* (Ca,Gd)O_x-inserted amorphous SiO2/HfO2 (inserted cations: 75% Ca, 25% Gd): ML-r2SCAN meta-GGA (remark: a learned potential made the glass; this method failed a lab check; the HfO2 is largely crystalline) change in threshold voltage -0.781 V
* (Sm,Te)O_x-inserted amorphous SiO2/HfO2 (inserted cations: 75% Sm, 25% Te): ML-r2SCAN meta-GGA (remark: a learned potential made the glass; this method failed a lab check; the HfO2 is largely crystalline) change in threshold voltage -0.492 V
* (Eu,Sn)O_x-inserted amorphous SiO2/HfO2 (inserted cations: 50% Eu, 50% Sn): ML-r2SCAN meta-GGA (remark: a learned potential made the glass; this method failed a lab check; the HfO2 is largely crystalline) change in threshold voltage -0.243 V
* (Ca,Ra)O_x-inserted amorphous SiO2/HfO2 (inserted cations: 50% Ca, 50% Ra): ML-r2SCAN meta-GGA (remark: a learned potential made the glass; this method failed a lab check; the HfO2 is largely crystalline) change in threshold voltage -1.051 V